Neural-network predictions (not calculations).

ML-DFT-r2SCAN run on MoGe₂N₄(0001) slab in P6₃/mmc finished: ionization energy = 5.49 eV
ML-r2SCAN+D4 run on InSCl(100) slab in C2/m finished: ionization energy = 7.45 eV
ML-r2SCAN+U run on FeNbO₄(101) slab in P2₁2₁2 finished: ionization energy = 7.28 eV
ML-r2SCAN+rVV10 run on Na6Se2S in R-3, (11-20) surface finished: ionization energy = 3.76 eV